Estimates, from a fitted model

For each compound: ML-estimated highest optical phonon frequency [wavenumbers]; ML-estimated ΔH_f [eV/atom]; ML-estimated elastic modulus [GPa]
RbTaSi₃O₉ is 1165, -3.05, 120
Ba2Sb2O5 is 675, -2.30, 57
PFeMoO₇ is 1222, -2.08, 82
AlTe (#194) is 382, -0.53, 42.8
La2CdS6Mo is 390, -1.59, 78
Y₃Bi₅Se₁₂ is 192, -0.95, 52
CaIr₀.₃₆Pt₀.₆₄O₃ is 673, -1.86, 168
Al₃SbP₂ (#216) is 428, -0.59, 105
In₂SnTe is 186, -0.17, 41.1
Li₄Cd₉Si₄O₁₉ is 912, -2.13, 110
MnGa₂ is 264, -0.19, 150
Rb₀.₈₅Cs₀.₁₅NbGe₃O₉ is 996, -2.19, 97
Sb₀.₅Bi₀.₅ is 117, -0.03, 46.8
Sr2PCl is 245, -1.91, 56
In₈Se is 130, -0.15, 30.5
NaLiDy₃H₁₁ is 1436, -0.56, 95
Na₃K₄Mg₄As₅ is 291, -0.71, 40.6
Nd₂Ge₂O₇ is 843, -2.90, 148
RbZnP is 321, -0.55, 65
Rb₃NaYb₄Se₈ is 189, -1.82, 52
CuAl₀.₇₅Sb₀.₂₅S₂ is 471, -0.80, 76
Tb3Bi2H9O12 is 2543, -1.88, 88
Ce₃GeC is 372, -0.65, 87
CaBi₀.₉₅Rh₀.₀₅O₃ is 603, -2.05, 128
Hf₀.₉₇Ta₀.₀₃Ge is 246, -0.74, 176
RbVCu₂Se₄ is 360, -0.74, 31.7
CaIr₀.₅₇Rh₀.₄₃O₃ is 675, -1.97, 171
Sr₁.₉Ba₀.₁CuTeO₆ is 744, -2.17, 136
LiLaH₈O₇ is 3356, -1.59, 44.8
Rb₂GeBr₄ (#123) is 175, -1.42, 17.8
NiBi₀.₇₅Y₀.₂₅AsS₅ is 402, -0.43, 56
PbWO₃ is 599, -1.68, 168